# Values estimated by a neural network for known or invented materials

Crystal, Space group, Functional, Result
ZnP2O6, C2/c, ML-r2SCAN, dimensionless Fröhlich coupling strength for electrons 2.24
Hg0.1875Mg0.8125Se/InAs0.9375P0.0625 interface (substrate: InP(001)), -, ML-HSE06 + spin-orbit coupling, estimated Eg(InAs0.9375P0.0625) 0.405 eV
InSi6C6HS2, P3m1, ML-r2SCAN, cohesive energy 5.62 eV per atom
BeSiAsP, Cc, ML-r2SCAN, maximum g33 over all directions 15 mV m/N